Machine-learning estimates for known or invented materials:

ML-r2SCAN and r2SCAN+rVV10 predicts that Cu<sub>2</sub>Ba<sub>3</sub>K<sub>2</sub>Sb<sub>2</sub>S<sub>10</sub> in C2/m has an electronic contribution to the dielectric constant of 5.73. ML-HSE predicts that NiSr<sub>2</sub>TeO<sub>6</sub> in Fm-3m has an electronic contribution to the dielectric constant of 3.78. ML-r²SCAN predicts that RbScS2 in Cmmm has an electronic contribution to the dielectric constant of 5.08. ML-r2SCAN and r2SCAN+rVV10 gives PuRb<sub>2</sub>F<sub>6</sub> in Fm-3m an electronic contribution to the dielectric constant of 2.15. ML-r²SCAN gives Rb6PbBr8 in R-3 an ion-clamped dielectric constant (r²SCAN) of 2.83. ML-r²SCAN predicts that Na<sub>3</sub>AsP<sub>2</sub>O<sub>9</sub> in Pbcn has an ion-clamped dielectric constant (r²SCAN) of 2.35. ML-HSE gives CuZn<sub>3</sub>Ba<sub>12</sub>I<sub>8</sub>O<sub>36</sub> in C2/m an electronic contribution to the dielectric constant of 4.08. ML-HSE predicts that Sr12Bi4PN3 in Im-3m has an electronic contribution to the dielectric constant of 9.4. ML-r²SCAN gives ZnCdSi2P4 in I-4 an electronic contribution to the dielectric constant of 9.5. ML-r²SCAN predicts that SnOHBr in I-4 has an ion-clamped dielectric constant (r²SCAN) of 4.54. ML-r2SCAN and r2SCAN+rVV10 predicts that Al<sub>2</sub>TeS<sub>4</sub> in I4/m has an electronic contribution to the dielectric constant of 6.51. ML-HSE gives PdZnF4 in Pmn21 an electronic contribution to the dielectric constant of 2.74. ML-r²SCAN predicts that Si4TeSe7 in P2 has an electronic contribution to the dielectric constant of 5.87. ML-r²SCAN predicts that Bi<sub>16</sub>FeInO<sub>28</sub> in P4<sub>1</sub>2<sub>1</sub>2 has an electronic contribution to the dielectric constant of 6.03. ML-HSE gives CsTmZnSe3 in Cmcm an electronic contribution to the dielectric constant of 4.91. ML-r²SCAN predicts that Zn<sub>3</sub>Li<sub>4</sub>S<sub>5</sub> in Pnma has an ion-clamped dielectric constant (r²SCAN) of 4.59. ML-r2SCANh gives Si3B7N11 in P3 an electronic contribution to the dielectric constant of 3.84. ML-r2SCANh predicts that WBiNbCaO<sub>8</sub> in C2/c has an electronic contribution to the dielectric constant of 4.54. ML-PBE0 predicts that KZrZnF7 in Pnma has an electronic contribution to the dielectric constant of 2.11. ML-HSE gives ZnAg<sub>2</sub>GeS<sub>4</sub> in Pmn2<sub>1</sub> an electronic contribution to the dielectric constant of 5.74. ML-r2SCAN and r2SCAN+rVV10 gives Cd<sub>4</sub>Si<sub>3</sub>GeAs<sub>2</sub>P<sub>6</sub> in C2 an electronic contribution to the dielectric constant of 10.3. ML-HSE gives Zn<sub>10</sub>Sr<sub>3</sub>Ba<sub>2</sub>P<sub>10</sub>O<sub>40</sub> in F-43m an electronic contribution to the dielectric constant of 2.74. ML-PBE0 predicts that AlBO3 in P-62c has an electronic contribution to the dielectric constant of 2.84. ML-r²SCAN gives Zn<sub>11</sub>GeMo<sub>3</sub>O<sub>19</sub> in P2<sub>1</sub> an electronic contribution to the dielectric constant of 4.87. ML-HSE predicts that RuGa<sub>2</sub>KO<sub>6</sub> in Cmcm has an electronic contribution to the dielectric constant of 3.92. ML-HSE gives In<sub>2</sub>CdSe<sub>4</sub> in I-4 an electronic contribution to the dielectric constant of 6.38. ML-HSE gives Ga<sub>2</sub>LaAcF<sub>12</sub> in P1 an electronic contribution to the dielectric constant of 2.19. ML-r²SCAN gives La<sub>2</sub>Cd<sub>2</sub>O<sub>5</sub> in P-1 an electronic contribution to the dielectric constant of 4.50. ML-r²SCAN predicts that IrMgSr<sub>2</sub>O<sub>6</sub> in I4/m has an electronic contribution to the dielectric constant of 6.22. ML-r²SCAN predicts that SiAsSe in C2 has an electronic contribution to the dielectric constant of 7.45. ML-HSE predicts that B<sub>2</sub>Se<sub>3</sub> in P2<sub>1</sub>/c has an electronic contribution to the dielectric constant of 4.97. ML-r2SCAN and r2SCAN+rVV10 gives WCuCs<sub>3</sub>SeS<sub>4</sub> in P2<sub>1</sub>/m an electronic contribution to the dielectric constant of 3.95.